Neural-network predictions (not first-principles results):

Formula; Space group; System; Theory; Result
Ti4GaC2(0 0 1) surface; Cmcm; -; an ML model of the study of adsorption in HSE06 (starting from r2SCAN's structures); hybrid-DFT (HSE06) adsorption energy for *N -2.83 eV
YScAl(10-10) surface; P-62m; -; ML-r²SCAN; CO adsorption energy (r2SCAN) -3.26 eV
Ce6MnSi2(11-20) surface; P-62m; -; ML-RPBE; RPBE-calculated nitrogen adsorption energy ΔE_N* -2.44 eV
CsTlZn2Cl6(2 0 1) surface; C2221; -; ML-r²SCAN; r²SCAN ΔE_ads(H) 1.39 eV
Hf6N5(2-1-14) surface; P3112; -; an ML model of the study of adsorption in HSE06 (starting from r2SCAN's structures); hybrid-DFT (HSE06) adsorption energy for *H -0.86 eV
Cr5Rh6Pt(1 1 0) surface; Immm; -; ML-RPBE; RPBE-calculated carbon adsorption energy ΔE_C* 1.35 eV
InTiSbO6(2-1-12) surface; P312; -; ML-RPBE; RPBE-calculated adsorption energy E_ads for OH 1.25 eV
LaNiCo(1 0 1) surface; Pnma; -; ML-RPBE; RPBE-calculated adsorption energy E_ads for OH -1.54 eV
Nb4VS4(1 0 0) surface; C2/m; -; ML-BEEF-vdW, on RPBE's structures; BEEF-vdW hydrogen adsorption energy E_ads -0.06 eV
Pt6Cu2Ga(0001) surface; P-31m; -; ML-RPBE; RPBE-calculated nitrogen adsorption energy ΔE_N* 1.41 eV
Cr2Pd2N(0001) surface; R-3m; -; an ML model of the study of adsorption in HSE06 (starting from r2SCAN+rVV10's structures); adsorption energy E_ads of CO calculated with the HSE06 hybrid functional -1.16 eV
LaRh6SiAs3(10-12) surface; P-6m2; -; an ML model of the study of adsorption in HSE06+D4 (starting from r2SCAN+rVV10's structures); CO adsorption energy (HSE06+D4) -2.43 eV
FeRuPt2(1 1 1) surface; P4/mmm; -; ML-RPBE; RPBE-calculated oxygen adsorption energy ΔE_O* 0.20 eV
ErAu2In; Fm-3m; (110) surface; an ML model of the study of adsorption in HSE06 (starting from r2SCAN+rVV10's structures); adsorption energy E_ads of H2O calculated with the HSE06 hybrid functional -0.83 eV
La5Pd4; C2/m; (001) surface; ML-RPBE; RPBE-calculated adsorption energy E_ads for CH3 0.36 eV
V2Ag3BiO8(0 1 -2) surface; P-1; -; an ML model of the study of adsorption in HSE06+D4 (starting from r2SCAN's structures); OH adsorption energy (HSE06+D4) 1.71 eV
Zr4C3Sb(20-21) surface; P63/mmc; -; ML-RPBE; RPBE-calculated nitrogen adsorption energy ΔE_N* -1.11 eV
Hf8TiInSe6S6(0 4 1) surface; Cm; -; ML-RPBE; RPBE-calculated carbon adsorption energy ΔE_C* 2.62 eV
Ni5AlS2(0 0 1) surface; I4/mmm; -; ML-RPBE; RPBE-calculated hydrogen adsorption energy ΔE_H* 0.15 eV
Fe5Ru5Rh2(1 3 1) surface; Cmmm; -; an ML model of the study of adsorption in HSE06 (starting from r2SCAN's structures); adsorption energy E_ads of OH calculated with the HSE06 hybrid functional -0.55 eV
Zr18SnC17(10-13) surface; P-31m; -; an ML model of the study of adsorption in HSE06+D4 (starting from r2SCAN's structures); O adsorption energy (HSE06+D4) -1.73 eV
MoPtTi2(0 0 1) surface; P2/m; -; ML-RPBE; RPBE-calculated nitrogen adsorption energy ΔE_N* -1.81 eV
Au2Rh2O7(1 1 0) surface; Fd-3m; -; ML-r²SCAN; OOH adsorption energy (r2SCAN) 3.54 eV
W14Se41(Se2); P-1; (100) surface; an ML model of the study of adsorption in HSE06 (starting from r2SCAN's structures); adsorption energy E_ads of OH calculated with the HSE06 hybrid functional 0.94 eV